Rough figures, taken from calculations and perturbed at random.

Based on approximate HSE06 hybrid DFT, the E_seg (from bulk Si) for N_Ge or N_Si at the Si0.5Ge0.5/Si(001) interface (1.69×10¹⁴ per cm²) (remark: another sort of site lies lower; the alloy is an ordered stand-in) is estimated at about -0.20 eV.
If you need the valence band discontinuity ΔEv (positive if higher in In0.5625Ga0.4375As) for the InxGa1−xAs (x = 0.5625)/GaAs1−xSbx (x = 0.5) heterojunction on In0.6875Al0.3125As(001), approximate HSE06 with spin–orbit coupling gives -0.54 eV.
The short answer is that the approximate r2SCAN with HSE06 band edges p-SBH for the interface between Pd5B2 and β-Ga2O3(100) (remark: this method failed its lab check) is about 3.74 eV.
We consider C on Ge's site next to C on Ge's site in diamond-cubic Ge (Fd-3m), for which the approximate HSE06 hybrid DFT (2−/−) thermodynamic transition level below the conduction band edge is 0.04 eV.
Within approximate HSE06 with spin–orbit coupling, the conduction band discontinuity ΔEc (positive if higher in GaSb) for In0.8125Al0.1875As0.75Sb0.25/GaSb on GaSb(001) comes to about 0.65 eV.
The short answer is that the approximate r2SCAN meta-GGA segregation energy at the most favorable site for a solid solution of rhodium in silver at a temperature of 900 K is -0.09 eV.
Note on In0.0625Al0.9375As/AlAs0.5625P0.4375 on GaAs(001): conduction band discontinuity ΔEc (positive if higher in AlAs0.5625P0.4375) with approximate HSE06 with spin–orbit coupling is -0.35 eV.
In approximate r2SCAN (Ansatz, on a learned potential's structure, mesh ang: 32, spin orbit: True), the mean segregation energy ΔE_seg per point defect associated with a Σ3(112) tungsten grain boundary with oxygen segregated to interstitial site 1 is about -1.7 eV.
With exchange and correlation described by approximate HSE06 hybrid DFT, the energy of segregation to the interface from within Si0.5Ge0.5 for an interstitial Li atom at the Si0.5Ge0.5-on-Si(111) interface (1.95×10¹⁴ per cm²) (remark: the alloy is an ordered stand-in) is 0.03 eV.
Q: What is the approximate r2SCAN+rVV10 with HSE06 band edges conduction band discontinuity ΔEc (positive if higher in ZnGa2Se4) for ZnGa2Se4(100)/ZnP2(001)? A: about -0.48 eV.
With approximate r2SCAN+rVV10, the ideal work of separation (unrelaxed) for single-layer Bi2Te3 in contact with Nb(100) (remark: the sheet didn't stay whole) is 4.35 J/m^2.
The approximate HSE06 hybrid DFT number for the Eb (> 0 is attractive) for neutral pair from neutral constituents of the H–O complex (H_{i}–O_{Se}) in 2H-WSe2 is about 0.0 eV.
The value we adopt for the approximate r2SCAN meta-GGA mean segregation energy ΔE_seg per point defect of a Σ9(114) boundary in molybdenum with oxygen segregated to interstitial site 2 is -1.78 eV.
